Machine-learning estimates, not calculations

| Formula | Functional | Remark | Separation work [J/m^2] |
|---|---|---|---|
| F-43m ZnTe(111)B covered by Fddd TiSi2(010) | ML-estimated r2SCAN+rVV10 | this method failed a lab check: work of separation | 0.96 |
| Pbca HfO2(011) on Pnma NaMgF3(010) | ML-estimated r2SCAN+rVV10 | - | 1.28 |
| F-43m BeSe(111)A covered by Fm-3m PbS(111) | ML-estimated r2SCAN+rVV10 | - | 0.45 |
| P4/mmm TaRu(110) on F-43m CdTe(100) | ML-estimated r2SCAN+rVV10 | this method failed a lab check: work of separation | 2.05 |